ML estimates for known or invented materials (not calculations).

With ML-r²SCAN+rVV10, we obtain for amorphous Si82H18 at 2.382 g/cm³ (remark: a learned potential made the glass) an elastic modulus of 111 GPa.
With ML-r²SCAN+rVV10, we obtain for amorphous Zn43Si34In23 oxide (remark: a learned potential made the glass) an energy of formation ΔEf of -2.19 eV atom⁻¹.
With ML-r²SCAN+rVV10, we obtain for Tm4AsS3 (space group Cmmm, no. 65) (remark: 4f levels left out) an estimated bandgap energy of 0.00 eV.
With ML-r²SCAN+rVV10, we obtain for amorphous Ta63K33Hf4 oxide (remark: a learned potential made the glass) an energy of formation ΔEf of -2.94 eV atom⁻¹.
Calculations on Ti3Re2C4(0001) (space group R-3m, no. 166) with ML-r2SCAN yield a γ_surf of 2.39 J/m^2.
With ML-r²SCAN+rVV10, we obtain for C7H9BrCuN(001) (space group C2/c, no. 15) a γ_surf of 0.12 J/m^2.
Calculations on a Ba0.5Ca0.5Zr0.75Sn0.25O3/Sr0.5Ba0.5HfO3 heterostructure grown on NaNbO3(001) with an ML model of a dielectric-dependent hybrid with spin–orbit coupling (remark: this method failed a lab check) yield a VBO (Ba0.5Ca0.5Zr0.75Sn0.25O3 − Ba0.5Sr0.5HfO3) of -0.11 eV.
With ML-r2SCAN, we obtain for YGa(BO3)2 (space group C2) a high-frequency dielectric constant ε∞ of 3.18.
Calculations on BaCe2Ir5 (space group R-3m, no. 166) with ML-r2SCAN yield an estimated bandgap energy of 0.00 eV.
With ML-r2SCAN, we obtain for amorphous Hf68Ti21La11 oxide (remark: a learned potential made the glass) an ε(0) of 21.4.
With ML-r²SCAN+U, we obtain for NiP3O9 (space group Pbcm) a bulk modulus B0 of 44.5 GPa.
With ML-r²SCAN+rVV10, we obtain for AlSnO2 (space group I4/mmm, no. 139) a ΔEf of -2.23 eV atom⁻¹.
With ML-PBEsol with spin–orbit coupling, we obtain for ScW7Mo24 (space group P4/mbm, no. 127) an intrinsic resistivity at 300 K of 9.1 μΩ·cm.
With ML-PBEsol, we obtain for Cu2SrSb (space group Fm-3m, no. 225) an intrinsic resistivity at 300 K of 26.1 μΩ·cm.
Calculations on ScPtAuZn (space group F-43m, no. 216) with ML-r2SCAN yield a Drude plasma frequency of 6.80 eV.
Calculations on amorphous Se-Ge-Sb (26 at.% Ge and 16 at.% Sb, balance Se) with ML-r²SCAN+D3 (remark: a learned potential made the glass) yield a per-atom formation energy of -0.17 eV atom⁻¹.
Calculations on amorphous Hf32.7Zr3.1Si2.7O30.8N30.8 with ML-r²SCAN with HSE06's shift (remark: a learned potential made the glass; this method failed a lab check) yield an estimated Tauc gap energy ET of 3.25 eV.
With ML-r2SCAN, we obtain for AgTc on an alumina substrate (remark: a learned potential made the glass) an unrelaxed work of separation of 0.60 J/m^2.
Calculations on a B1 potassium iodide (110)/hexagonal cobalt(0001) stack with ML-r²SCAN+rVV10 (remark: this method failed a lab check) yield a W_sep of 0.75 J/m^2.
With ML-r2SCAN, we obtain for YTiN2 (space group P63/mmc, no. 194) a shear modulus of elasticity of 139 GPa.
Calculations on B3 beryllium telluride (110) with a D0a Cu3Al(100) overlayer with ML-r²SCAN+rVV10 with HSE06 band edges (remark: this method failed a lab check) yield a Schottky barrier to the conduction band of 1.35 eV.
Calculations on yellow thallium iodide (001)/tetragonal AlInAs2(100) [zincblende (110)] with ML-r²SCAN+rVV10 with HSE06 band edges yield a VBO (TlI − AlInAs2) of -1.22 eV.
With ML-r²SCAN with HSE06 band edges, we obtain for Cl on S's site in Cu3NbS4 (space group P-43m) (remark: further charges may be stable) a (0/1+) level relative to the valence band maximum of 1.72 eV.
With ML-HSE06, on the structure from r²SCAN+U, we obtain for Cr3Si4O12 (space group P-1, no. 2) a high-frequency dielectric constant ε∞ of 2.98.